A machine-learned model estimated all of the following values to approximate the stated functional; they are not calculations or measurements. Some random noise has been added.

The ML-predicted r2SCAN data give the dopant segregation energy (best interface site relative to the semiconductor interior, negative if the interface is preferred) for one N atom in an interstitial position where erbium meets silicon(100) (remark: an idealized interface) as -3.99 eV.
Question: For Li at an interstitial site where erbium arsenide (rock salt) meets silicon(100) (remark: an idealized interface), what is the interface segregation energy in ML-predicted r2SCAN? Answer: -1.75 eV.
We report the ML-predicted HSE06 binding energy (positive if they attract) (between neutral defects) for a complex of the Zr interstitial and Al replacing Ga (Zr<sub>i</sub>–Al<sub>Ga</sub>) in wurtzite GaN as 0.8 eV.
Using ML-predicted HSE06, we find that the pairing energy (neutral defects, energy released on pairing) for Se on Si's site next to vanadium on Si's site in zinc-blende SiGe (F-43m, an ordered alloy) is 0.7 eV.
ML-predicted r2SCAN+rVV10 work of adhesion (energy per area to part the interface into relaxed surfaces, leaving the impurity where the energy is lower) for cobalt(0001)/yttrium oxide (110) with Cl at a coverage of 3/4 ML between film and substrate (remark: this method failed a lab check: a work of adhesion's change between two substrates): 0.7 J/m².
Property: interface segregation energy (referenced to the dopant inside the semiconductor, negative if the best interface site attracts it); system: Zr at an interstitial site at the interface of Zr5Ge3 on silicon(110) (remark: an idealized interface); ML-predicted r2SCAN value: -3.12 eV.
At the ML-predicted HSE06 level, the binding energy (positive if they attract) (between neutral defects) for a nickel–chlorine defect pair (NiSi–ClC) in 4H-silicon carbide is 5.0 eV.
